Machine-learning estimates, not calculations

| compound | space group | system | functional | migration barrier [eV] |
|---|---|---|---|---|
| AlN | P63mc | Ga migration by the interstitial mechanism, wurtzite, charge -1 | ML-r2SCAN meta-GGA | 1.22 |
| wurtzite zinc(II) oxide | P6₃mc | diffusion of interstitial Co, q=+1 | surrogate r2SCAN meta-GGA | 0.75 |
| bixbyite yttrium(III) oxide | Ia3̄ | diffusion of interstitial Hf, q=+2 | estimated r2SCAN meta-GGA | 2.11 |
| zinc-blende boron nitride | F4̄3m | diffusion of interstitial Y, q=+1 | surrogate r2SCAN meta-GGA | 2.01 |
| zinc-blende ZnS | F4̄3m | vacancy-assisted diffusion of substitutional Y on Zn sites, q=-1 | ML-estimated r2SCAN meta-GGA | 1.67 |
| zinc-blende aluminum arsenide | F4̄3m | vacancy-assisted diffusion of substitutional S on As sites, q=0 | ML-r2SCAN meta-GGA | 2.54 |
| SrTiO3 | I4/mcm | Mo migration by the interstitial mechanism, tetragonal, charge +3 | ML-HSE06 hybrid DFT | 2.07 |
| bixbyite indium sesquioxide | Ia3̄ | diffusion of interstitial P, q=+1 | surrogate r2SCAN meta-GGA | 1.41 |
| ZnSe | F-43m | S migration by the vacancy mechanism, zinc-blende, on Se's site, paired with a vacancy of Se, charge 0 | estimated r2SCAN meta-GGA | 2.18 |
| Sc2O3 | Ia-3 | Sb migration by the interstitial mechanism, bixbyite, charge +1 | surrogate HSE06 hybrid DFT | 1.18 |
| Al2O3 | R-3c | Se migration by the interstitial mechanism, corundum, charge 0 | surrogate HSE06 hybrid DFT | 1.53 |
| rutile titania | P4₂/mnm | diffusion of interstitial Co, q=+2 | ML-HSE06 hybrid DFT | 0.74 |
| rhombohedral yttrium oxyfluoride | R3̄m | diffusion of interstitial B, q=+1 | estimated r2SCAN meta-GGA | 0.99 |
| 4H-silicon carbide | P6₃mc | vacancy-assisted diffusion of substitutional Sn on C sites, q=-1 | estimated r2SCAN meta-GGA | 4.83 |
| zinc-blende cadmium telluride | F4̄3m | diffusion of interstitial Sn, q=+2 | ML-HSE06 hybrid DFT | 0.94 |
| ZnTe | F-43m | Hf migration by the interstitial mechanism, zinc-blende, charge +3 | estimated r2SCAN meta-GGA | 1.55 |
| zinc-blende gallium(III) phosphide | F4̄3m | vacancy-assisted diffusion of substitutional N on P sites, q=+1 | estimated r2SCAN meta-GGA | 2.78 |
| MgO | Fm-3m | Cu migration by the interstitial mechanism, rock-salt, charge 0 | estimated r2SCAN meta-GGA | 0.24 |
| fcc gold | Fm3̄m | vacancy-assisted diffusion of substitutional Mo on Au sites | ML-estimated r2SCAN meta-GGA | 1.03 |
| diamond-cubic silicon | Fd3̄m | vacancy-assisted diffusion of substitutional Pt on Si sites, q=0 | surrogate r2SCAN meta-GGA | 1.45 |
| β-silicon nitride | P6₃/m | diffusion of interstitial Cd, q=+2 | ML-HSE06 hybrid DFT | 0.08 |
| rutile germanium oxide | P4₂/mnm | diffusion of interstitial N, q=0 | estimated r2SCAN meta-GGA | 1.15 |
| GaN | P63mc | Bi migration by the interstitial mechanism, wurtzite, charge -1 | ML-estimated r2SCAN meta-GGA | 1.64 |
| zircon-type ZrSiO₄ | I4₁/amd | diffusion of interstitial C, q=+2 | ML-r2SCAN meta-GGA | 1.75 |
| ordered ferroelectric Hf₀.₅Zr₀.₅O₂ | Pc | diffusion of interstitial Fe, q=+3 | ML-estimated HSE06 hybrid DFT | 2.48 |
| fluorite-type calcium fluoride | Fm3̄m | diffusion of interstitial Au, q=-1 | surrogate HSE06 hybrid DFT | 1.13 |
| orthorhombic disilicon dinitride oxide | Cmc2₁ | diffusion of interstitial Mn, q=+2 | estimated r2SCAN meta-GGA | 0.46 |
| C54 titanium disilicide | Fddd | vacancy-assisted diffusion of substitutional Nb on Si sites | ML-estimated r2SCAN meta-GGA | 1.62 |
| HfO2 | P21/c | Y migration by the vacancy mechanism, monoclinic, on Hf's site, paired with a vacancy of Hf, charge -5 | ML-predicted r2SCAN meta-GGA | 2.72 |
| ZrO2 | P42/nmc | Pt migration by the interstitial mechanism, tetragonal, charge +2 | ML-estimated r2SCAN meta-GGA | 2.23 |
| TaN | P-6m2 | Cu migration by the vacancy mechanism, WC-type, on N's site, paired with a vacancy of N | surrogate r2SCAN meta-GGA | 4.68 |
| garnet Y₃Al₅O₁₂ | Ia3̄d | diffusion of interstitial Ga, q=+3 | ML-predicted r2SCAN meta-GGA | 0.77 |